Compound	Method	Spacing [Å]
Y(0001) on RuSi(110) (caesium chloride structure)	ML-r²SCAN+rVV10	2.35
Os(0001) on C(0001) (graphite structure)	ML-r²SCAN+rVV10	3.11
Co(0001) on Hf-ended SrHfO3(010) (orthorhombic perovskite structure)	ML-r²SCAN+rVV10	1.95
Bi(0001)/CdF2(111) (fluorite structure) interface	ML-r²SCAN+rVV10	2.54
Cu(111)/AlF3(11−20) (rhombohedral trifluoride structure) interface	ML-r²SCAN+rVV10	2.51
Os(0001)/Al-terminated Ta2AlC(0001) (211 MAX structure) interface	ML-r²SCAN+rVV10	2.16
Bi(0001)/N-terminated Ta2N(−12−11) (ε-Fe2N structure) interface	ML-r²SCAN+rVV10	1.53
Zn(0001)/B-terminated Ta2B(001) (CuAl2 structure) interface	ML-r²SCAN+rVV10	1.71
Ir(111) on N-ended Ta2N(−12−11) (ε-Fe2N structure)	ML-r²SCAN+rVV10	1.54
CoAl(110)/Ta2C(0001) (anti-CdI2 structure) interface	ML-r²SCAN+rVV10	2.22
Ag(111)/IrO2(100) (rutile structure) interface	ML-r²SCAN+rVV10	1.73
Na(110) on CuAlO2(01−12) (delafossite structure)	ML-r²SCAN+rVV10	1.94
Fe(110)/Re-terminated ReB2(0001) (rhenium diboride structure) interface	ML-r²SCAN+rVV10	2.16
Mg(0001)/SrSnO3(001) (orthorhombic perovskite structure) interface	ML-r²SCAN+rVV10	1.06
Zn(0001) on Ta3N5(011) (pseudobrookite structure)	ML-r²SCAN+rVV10	1.77
Cu3Au(111)/WSi-terminated W5Si3(110) (W5Si3 structure) interface	ML-r²SCAN+rVV10	1.87